Estimates, from a fitted model

compound | ML-estimated mean atomic volume [Å³]
LaNbGe3 20.1
AgP3Se5 23.6
Zr3GaN 17.07
CuP2H12N2O8Cl2 10.00
Br2C6H16P2Te 12.25
ZrP2C4B2S2O6 18.17
ZrFe2Br6 27.8
Ta3ZnO2 13.15